These calculated values have been blurred a little, so none is exact

According to approximate hybrid DFT (HSE06), the (N_O + V_Al) complex in α-Al2O3 (R-3c, No. 167) (remark: N_O–v_Al can rearrange into a lower defect) has an acceptor ionization energy (-/0) of 2.81 eV.